Machine-learning estimates, not calculations

| crystal | symmetry | system | theory | remark | result |
|---|---|---|---|---|---|
| Ga1 N1 | - | gallium-site boron complexed with gallium-site hafnium | ML-predicted HSE06 | - | binding energy Eb (positive if bound) for B_Ga⁰ + Hf_Ga⁺ -> (B_Ga-Hf_Ga)⁺ 0.16 eV |
| monoclinic HfO2 | P2_1/c | oxygen-site silicon complexed with a copper interstitial | ML-HSE06 | shallow levels aren't counted | trap level Et − Ev (5+/3+) 2.46 eV |
| Hf1 O4 Zr1 | Pc | hafnium-site beryllium complexed with hafnium-site germanium, modeled as an ordered alloy | ML-HSE06 | shallow levels aren't counted | trap level Et − Ev (+/0) 0.87 eV |
| corundum (Al2O3) | - | nickel interstitial complexed with an oxygen self-interstitial | estimated HSE06 | - | binding energy Eb (positive if bound) for Ni_i⁺ + O_i²⁻ -> (Ni_i-O_i)⁻ 1.67 eV |
| Al1 As1 | - | aluminum-site magnesium complexed with aluminum-site titanium | ML-predicted HSE06 | - | binding energy Eb (positive if bound) for Mg_Al⁻ + Ti_Al⁺ -> (Mg_Al-Ti_Al)⁰ 0.41 eV |
| beta-Si3N4 | P63/m | Ta on Si's site next to a vacancy of N | ML-estimated HSE06 | - | binding energy Eb (positive if bound) for Ta_Si⁻ + V_N⁻ -> (Ta_Si-V_N)²⁻ 3.44 eV |
| α-quartz SiO2 | P3221 | Sn on Si's site next to Te on O's site | estimated HSE06 | - | binding energy Eb (positive if bound) for neutral defects 0.67 eV |
| monoclinic ZrO2 | - | oxygen-site nitrogen complexed with a manganese interstitial | ML-HSE06 | shallow levels aren't counted | trap depth Ec − Et (0/-) 1.21 eV |